Estimates, from a fitted model

# ML-estimated transverse sound velocity [km/s]; ML-estimated shear modulus [GPa]
CdSnSb2: 1.82, 18.5
Ba3Cr2Si2.82Ge0.18O12: 3.27, 55
Rb2Cd3SnAs4 [I4/mmm]: 1.85, 18.5
S2InC [P63/mmc]: 2.04, 15.2
MgSb: 2.27, 23.4
Na3B2I9: 1.03, 3.83
dichromium carbide (Cr2C): 4.31, 136
LuPtCl [F-43m]: 1.79, 31.6
Zn5O2(AsO4)2: 2.60, 32.9
P3N2O8: 2.82, 17.5